Machine-learning estimates, not calculations

We ran estimated HSE06 on Zr on the Si sublattice paired with substitutional Li on the Si site at nearest-neighbour distance in α-quartz SiO2 (remark: shallow levels aren't counted) and found that its transition level above valence band (-2/-3) is 4.51 eV.